Output of a DFT surrogate for known or invented materials:

formula, functional, remark, density [g/cm³]
amorphous La87Zr13 oxide, ML-r²SCAN+rVV10, a learned potential made the glass, 6.14
"glassy Si-Al-O-N (cation ratio Si:Al = 94:6, N/(N+O) = 0.06)", ML-r²SCAN+rVV10, a learned potential made the glass, 2.30
"melt-quenched amorphous Co–Si–B (73 at.% Co, 17 at.% Si and 10 at.% B)", ML-r2SCAN, a learned potential made the glass, 7.83
"glassy Ge–Sb–Te (44 at.% Ge, 11 at.% Sb and 45 at.% Te)", ML-r²SCAN+rVV10, a learned potential made the glass, 5.59
"melt-quenched amorphous Mo–Fe–B (48 at.% Mo, 38 at.% Fe and 14 at.% B)", ML-r2SCAN, a learned potential made the glass, 8.80
amorphous Ge18P4Ti78, ML-r²SCAN+rVV10, a learned potential made the glass, 4.87
glassy Si0.65B0.27Mg0.08Ox, ML-r²SCAN+rVV10, a learned potential made the glass, 2.17
amorphous Si67Cu27B6 oxynitride with 20% N, ML-r²SCAN+rVV10, a learned potential made the glass, 2.93
amorphous Ta55Ti45 oxide, ML-r²SCAN+rVV10, a learned potential made the glass, 6.23
glassy Al0.71Y0.15Hf0.14Ox, ML-r²SCAN+rVV10, a learned potential made the glass, 4.61
"melt-quenched amorphous Fe–Co–B (71 at.% Fe, 8 at.% Co and 21 at.% B)", ML-r2SCAN, a learned potential made the glass, 7.43
"glassy Hf–Sb–Se (11 at.% Hf, 40 at.% Sb and 49 at.% Se)", ML-r²SCAN+rVV10, a learned potential made the glass, 5.91
"melt-quenched amorphous Fe–Sn–B (65 at.% Fe, 8 at.% Sn and 27 at.% B)", ML-r2SCAN, a learned potential made the glass, 7.32
glassy Ge0.59Sr0.32Nb0.09Ox, ML-r²SCAN+rVV10, a learned potential made the glass, 4.43
glassy Si0.51Y0.3B0.19Ox, ML-r²SCAN+rVV10, a learned potential made the glass, 3.24
amorphous Sc51Ni49 oxide, ML-r²SCAN+rVV10, a learned potential made the glass, 4.59
"glassy Al-Si-O-N (cation ratio Al:Si = 66:34, N/(N+O) = 0.47)", ML-r²SCAN+rVV10, a learned potential made the glass, 3.03
amorphous Si78B13Mg9 oxynitride with 80% N, ML-r²SCAN+rVV10, a learned potential made the glass, 2.87
"glassy Ga–Sn–Te (38 at.% Ga, 33 at.% Sn and 29 at.% Te)", ML-r²SCAN+rVV10, a learned potential made the glass, 5.71
amorphous Al49Mg25Na23Ti3 oxide, ML-r²SCAN+rVV10, a learned potential made the glass, 2.78
amorphous W65C35 oxynitride with 12% N, ML-r²SCAN+rVV10, a learned potential made the glass, 5.26
glassy Ti0.7Pb0.16In0.14Ox, ML-r²SCAN+rVV10, a learned potential made the glass, 5.26
amorphous Hf79Si16Al5 oxide, ML-r²SCAN+rVV10, a learned potential made the glass, 8.08
"glassy Ga–Ge–S (23 at.% Ga, 5 at.% Ge and 72 at.% S)", ML-r²SCAN+rVV10, a learned potential made the glass, 2.80
amorphous Te71Sn29 oxide, ML-r²SCAN+rVV10, a learned potential made the glass, 5.71
"melt-quenched amorphous Co–Fe–P (50 at.% Co, 31 at.% Fe and 19 at.% P)", ML-r2SCAN, a learned potential made the glass, 7.78
glassy SiGaSnOx (Si:Ga:Sn = 80:12:8), ML-r²SCAN+rVV10, a learned potential made the glass, 2.74
glassy Ta0.64Y0.36Ox, ML-r²SCAN+rVV10, a learned potential made the glass, 7.16
glassy W0.58Ti0.42Ox, ML-r²SCAN+rVV10, a learned potential made the glass, 5.00
"melt-quenched amorphous Co–Nb–Zr (79 at.% Co, 14 at.% Nb and 7 at.% Zr)", ML-r2SCAN, a learned potential made the glass, 8.70
glassy Bi0.67Ta0.12Sc0.11Hf0.1Ox, ML-r²SCAN+rVV10, a learned potential made the glass, 8.24
"glassy Ge–Sb–Te (32 at.% Ge, 49 at.% Sb and 19 at.% Te)", ML-r²SCAN+rVV10, a learned potential made the glass, 5.85